Learned estimates of DFT results for materials that may not exist (not first-principles results):

According to ML-DFT (r2SCAN), Ba$_{3}$V$_{5}$FeCuNi$_{2}$ in P-42m, No. 111 has a bulk modulus K of 39 GPa.
According to ML-DFT (r2SCAN), Tl4CuF6 in P-1 has a bulk modulus K of 22 GPa.